Approximate values: calculated results with some random noise added.

The approximate DFT-r2SCAN result for the segregation energy (from the interior of Si0.75Ge0.25) of Zn in place of Ge or Si at the interface of Si0.75Ge0.25 on Si(110) (0.6×10¹⁴ per cm²) (remark: the alloy is an ordered stand-in) is about 0.12 eV.
Approximate DFT-r2SCAN segregation energy (from the interior of In0.5Al0.5As) for an interstitial copper atom at the interface of In$_{0.5}$Al$_{0.5}$As grown on (001)-oriented In$_{0.5}$Ga$_{0.5}$As (areal density 1.44 × 10¹⁴ cm⁻²): 0.00 eV.
Q: What is the approximate DFT-r2SCAN segregation energy (from the interior of Si) for the Ge/Si(111) heterojunction with O incorporated interstitially at the interface (areal density 1.95 × 10¹⁴ cm⁻²)? A: 0.00 eV.
As for P in place of Ge at the interface of GaAs on Ge(001) (1.55×10¹⁴ per cm²), the segregation energy (from the interior of Ge) with approximate DFT-HSE06 comes out at -0.17 eV.
